Note: every value here is a machine-learned estimate of the named method's result; none was calculated or measured. Some random noise has been added.

For a system consisting of As on O's site next to N on O's site in HfO2 (Pca21), the estimated HSE06 E_bind for neutral defects (positive means attraction) is 1.5 eV.
With exchange and correlation described by estimated r2SCAN, the relaxed work of separation for an overlayer of Al₃Sc(111) on delafossite-type PtCoO₂(01-12) with a sheet density of 1.2e15 H atoms per cm² at the buried interface (remark: not checked against measurements) is about 1.8 J/m^2.
We report the estimated HSE06 Eb for neutral defects (positive if bound) for a complex of palladium at the silicon position and yttrium at the silicon position (PdSi–YSi) in zinc-blende SiGe (F4̄3m, chemically ordered alloy) as about 1.3 eV.
The Eb (energy released on pairing) for neutral pair from neutral constituents that estimated HSE06 assigns to iron replacing silicon complexed with a silicon vacancy (Fe_Si–V_Si) in β-trisilicon tetranitride (P63/m) is 2.6 eV.
Property: binding energy (positive if they attract) (between neutral defects); system: tantalum in an interstitial position complexed with a strontium atom occupying a titanium lattice site in anatase (titania); estimated HSE06 value: 4.93 eV.
The estimated HSE06 value of the Eb (energy cost of separating the pair) for neutral defects for the Mo-Ta pair (Mo_i–Ta_i) in α-Ge is about 1.3 eV.
The estimated HSE06 result for the cumulative binding energy of the BSe2V cluster in diamond-cubic Ge (Fd-3m) (remark: all defects neutral) is 4.20 eV.
With exchange and correlation described by estimated HSE06, the interstitial trapping energy (energy before capture minus energy after, neutral charge states throughout) for a cluster of two Bi substituted next to a vacancy in Si (elemental silicon) with one Na atom in an interstitial position attached is 1.6 eV.
When a Na_i-Ta_Si pair in zinc-blende Si0.5Ge0.5 (an ordered alloy) is treated with estimated HSE06, the complex binding energy (neutral defects, positive means attraction) is about 0.9 eV.
In the case of a C–As defect pair (C$_{i}$–As$_{Ge}$) in germanium (Ge), the binding energy (neutral pair from neutral constituents, energy released on pairing) from estimated HSE06 is 1.5 eV.
